ML estimates (not simulated directly):

ML-r²SCAN+rVV10 with HSE06 band edges run on R3m NiS(02-21) on I4/mcm KN3(112) (remark: this method failed a lab check) finished: Schottky barrier Φn = 3.7 eV
ML-r²SCAN+rVV10 with HSE06 band edges run on hexagonal C(0001) deposited on rhombohedral InF₃(011̄2) (remark: this method failed a lab check) finished: Schottky barrier Φn = 0.2 eV
ML-r²SCAN+rVV10 with HSE06 band edges run on Cmcm NbB(010) on I4/mmm Sr3Ti2O7(001) (remark: this method failed a lab check) finished: Schottky barrier Φn = 0.0 eV
ML-r²SCAN+rVV10 with HSE06 band edges run on hexagonal Nb₄AlC₃(0001) deposited on cubic Bi₁₂GeO₂₀(110) (remark: this method failed a lab check) finished: Schottky barrier Φn = 1.3 eV
ML-r²SCAN+rVV10 with HSE06 band edges run on Cmcm NiB(010) on F-43m AlAs(110) (remark: this method failed a lab check) finished: Schottky barrier Φn = 1.0 eV
ML-r²SCAN+rVV10 with HSE06 band edges run on cubic AuZn(100) deposited on rhombohedral LaAlO₃(011̄2) (remark: this method failed a lab check) finished: Schottky barrier Φn = 2.1 eV
ML-r²SCAN+rVV10 with HSE06 band edges run on hexagonal ZrB₂(0001) deposited on cubic CdTe(110) (remark: this method failed a lab check) finished: Schottky barrier Φn = -0.1 eV
ML-r²SCAN+rVV10 with HSE06 band edges run on tetragonal Nb₄O₅(201) deposited on trigonal CaCd₂Sb₂(011̄1), coincidence cell 4 (remark: this method failed a lab check) finished: Schottky barrier Φn = 0.3 eV